Compound & Theory & Remark & n-type SBH [eV] \\
\hline
ScGe deposited on ZnO(0001) & ML-r²SCAN with HSE06 band edges & this method failed a lab check & -0.54 \\
ErGa2 on ZnO(0001) & ML-r²SCAN with HSE06 band edges & this method failed a lab check; 4f levels left out & -0.84 \\